According to ML-r²SCAN, rhombohedral Ti₃Pt₄ [R3̄] has a predicted band gap of 0.00 eV.
At the ML-HSE06+SOC level, the GaAs₁₋ₓPₓ (x = 0.4375)/Al₀.₃₇₅Ga₀.₆₂₅As₀.₆₂₅P₀.₃₇₅ heterojunction, coherently strained to (001)-oriented GaAs₀.₃₁₂₅P₀.₆₈₇₅ (remark: this method failed a lab check) shows an electron barrier from the first layer into the second of -0.20 eV.
According to ML-r²SCAN, the (0001) surface of Ca2Fe2Re2O9 [P-3c1] has an ionization potential of 3.05 eV.
At the ML-r2SCAN with HSE06 band edges level, the Ag self-interstitial in monoclinic Ag₂TiSe₃ [C2/m] (remark: further charges may be stable) shows a transition level above valence band (+1/0) of 0.87 eV.
According to ML-HSE, trigonal silver lanthanum molybdate (LaAgMo₂O₈) [P3̄m1] has an electronic permittivity of 3.24.
According to ML-r²SCAN, a crystalline Ir₃Tc/ZrO₂ stack (remark: a learned potential made the glass) has a unrelaxed work of separation of 1.87 J/m².
At the ML-r2SCAN+D3 level, amorphous Ge46Ga7Te47 (remark: a learned potential made the glass) shows a formation energy of 0.02 eV/atom.
According to ML-r²SCAN, the (10-1) surface of Al5In2Ga3Bi10P20 [P-1] has a surface energy of 0.51 J/m².
At the ML-r²SCAN level, tetragonal MgZrWO₆ [P4₂nm] shows a mean electron effective mass of 2.21 electron masses.
At the ML-r2SCAN+rVV10 with HSE06 band edges level, a film of hexagonal Co(101̄1) on c-BN(111)A, fit 4 (remark: this method failed a lab check) shows an electron barrier of 3.34 eV.
At the ML-r²SCAN level, Mg3Sc28CrP32 [Ama2] shows a shear modulus of 61 GPa.
At the ML-r2SCAN+rVV10 level, a neutral Te vacancy in CuCdGaTe3 [Cm] (Te-rich) shows a formation energy of 2.25 eV.